Surrogate-model predictions for possibly hypothetical materials (not simulated directly).

crystal	space group	system	theory	ΔE_f [eV]
hexagonal SnGa₅Ba₅	#187	neutral Ba vacancy, μ_Ba at the Ba-rich limit	ML-r2SCAN	1.67
Ba2SiS4	P21/m	neutral S vacancy, S-rich	ML-r2SCAN	3.06
monoclinic AmPuAl₂O₆	#8	neutral Pu vacancy, μ_Pu at the Pu-rich limit	ML-r2SCAN	5.28
Y2Co2Se5	Immm	neutral Se vacancy, Se-rich	ML-r2SCAN+rVV10	2.80
tetragonal Pd₅NiHf	#123	neutral Ni vacancy, μ_Ni at the Ni-rich limit	ML-r2SCAN	1.01
orthorhombic TiBaO₃	#62	neutral O vacancy, μ_O at the O-rich limit	ML-r2SCAN+rVV10	5.48
hexagonal SnPd₅Ba₅	#187	neutral Sn vacancy, μ_Sn at the Sn-rich limit	ML-r2SCAN	2.03
Be2SrCd2	I4/mmm	neutral Be vacancy, Be-rich	ML-r2SCAN	0.35
monoclinic La₃Ba₂Se₆	#12	neutral Ba vacancy, μ_Ba at the Ba-rich limit	ML-r2SCAN	2.95
trigonal Au₄Pd₇	#152	neutral Au vacancy, μ_Au at the Au-rich limit	ML-r2SCAN	1.21
triclinic BaGeO₃	#2	neutral O vacancy, μ_O at the O-rich limit	ML-HSE06	3.19
Ba2Ag2Zn3	C2/m	neutral Zn vacancy, Zn-rich	ML-r2SCAN	0.63
Zn4AlN5	I4/m	neutral N vacancy, N-rich	ML-r2SCAN	-0.76
BaZn7O8	P3m1	neutral Ba vacancy, Ba-rich	ML-r2SCAN	7.84
trigonal Sn₆Ti₁₀B	#162	neutral Sn vacancy, μ_Sn at the Sn-rich limit	ML-r2SCAN	3.33
Al3SiC2	P63/mmc	neutral Si vacancy, Si-rich	ML-r2SCAN	0.30